Machine-learning estimates, not calculations

With surrogate r2SCAN+rVV10, we obtain for I4/mmm VNi3(112) on Pm-3m VTc(111) a work per unit area to separate the interface into two free surfaces of 4.5 J/m2.
Calculations on a film of Os (0001) on Ti₅Si₃ (0001) with surrogate r2SCAN+rVV10 yield a work per unit area to separate the interface into two free surfaces of 5.4 J/m2.
Calculations on P63/mmc Sr(10-11) on R-3 Y6WO12(11-20) with surrogate r2SCAN+rVV10 (remark: this method failed a lab check: work of separation) yield a work per unit area to separate the interface into two free surfaces of 1.2 J/m2.
Calculations on a film of NbSi₂ (101̄0) on NbAu₂ (101̄1) with surrogate r2SCAN+rVV10 yield a work per unit area to separate the interface into two free surfaces of 3.2 J/m2.
Calculations on P63/mmc Zn(0001) on Fm-3m Ca(110) with surrogate r2SCAN+rVV10 yield a work per unit area to separate the interface into two free surfaces of 1.6 J/m2.
With surrogate r2SCAN+rVV10, we obtain for a film of SrN₂O₆ (100) on Na₂HgO₂ (001) a work per unit area to separate the interface into two free surfaces of 0.3 J/m2.
Calculations on Fd-3m NdPt2(110) on Pm-3m K3OI(110) with surrogate r2SCAN+rVV10 (remark: this method failed a lab check: work of separation) yield a work per unit area to separate the interface into two free surfaces of 1.2 J/m2.
Calculations on a film of SrMg₂Sb₂ (0001) on ZnF₂ (101) with surrogate r2SCAN+rVV10 yield a work per unit area to separate the interface into two free surfaces of 0.9 J/m2.
With surrogate r2SCAN+rVV10, we obtain for Pm-3m ZrRu(100) on Fm-3m Pt(110) a work per unit area to separate the interface into two free surfaces of 5.9 J/m2.
Calculations on Sr (001) on an IrO₂ (110) substrate with surrogate r2SCAN+rVV10 (remark: this method has passed no lab check, and failed one on pairs that react) yield a reversible work per unit area to separate the interface into two free surfaces of 3.3 J/m2.
Calculations on a film of LiGa (111) on Ag (111) with surrogate r2SCAN+rVV10 yield a work per unit area to separate the interface into two free surfaces of 1.3 J/m2.
Calculations on Fm-3m RbH(100) on Pnma CaTiO3(010) with surrogate r2SCAN+rVV10 yield a work per unit area to separate the interface into two free surfaces of 0.7 J/m2.
With surrogate r2SCAN+rVV10, we obtain for Fdd2 PtF4(110) on C2/c BiO2(100) a work per unit area to separate the interface into two free surfaces of 0.5 J/m2.
With surrogate r2SCAN+rVV10, we obtain for a film of TiW (111) [bcc (111)] on CaCd₂Sb₂ (0001) (remark: this method failed a lab check: work of separation) a work per unit area to separate the interface into two free surfaces of 2.6 J/m2.
Calculations on I4/m Nb5Te4(100) on P6/mmm YB2(10-10) with surrogate r2SCAN+rVV10 yield a work per unit area to separate the interface into two free surfaces of 1.6 J/m2.
With surrogate r2SCAN+rVV10, we obtain for a film of Ca (110) on YGe (010) a work per unit area to separate the interface into two free surfaces of 1.5 J/m2.